Values estimated by a neural network for real and hypothetical materials (not first-principles results).

Task: estimate the ML-DFT-r2SCAN result for Ti3 W1 (Cmcm, #63).
Answer: resistivity times mean free path along worst axis 12.5 ×10⁻¹⁶ Ω m²

Q: What does ML-DFT-r2SCAN give for As4 S3 Si1 Y8 (R-3m, #166)?
A: The sunlight absorbed by an opaque piece is 62.2 %.